{"formula": "monoclinic Sc2Sr2Si3C4N4", "sg": "C2/m", "xc": "ML-r2SCAN", "heat of formation [eV atom⁻¹]": -0.90}
{"formula": "hexagonal PbZr4O2", "sg": "P63/mmc", "xc": "ML-r2SCAN", "heat of formation [eV atom⁻¹]": -1.62}
{"formula": "orthorhombic AgCuMg4La2", "sg": "Amm2", "xc": "ML-r2SCAN", "heat of formation [eV atom⁻¹]": -0.20}
{"formula": "triclinic W2ScCuO8", "sg": "P-1", "xc": "ML-r2SCAN+U", "heat of formation [eV atom⁻¹]": -2.38}
{"formula": "CuSn2Ge2SbN2", "sg": "C2/m", "xc": "ML-r2SCAN+rVV10", "heat of formation [eV atom⁻¹]": 0.07}
{"formula": "monoclinic LaLi3CsP4O14", "sg": "P2/m", "xc": "ML-r2SCAN", "heat of formation [eV atom⁻¹]": -2.64}
{"formula": "BaSrIn2", "sg": "Pmm2", "xc": "ML-r2SCAN", "heat of formation [eV atom⁻¹]": -0.53}
{"formula": "Rb3Np2Ti4AgO16", "sg": "C2", "xc": "ML-r2SCAN+U", "heat of formation [eV atom⁻¹]": -2.84}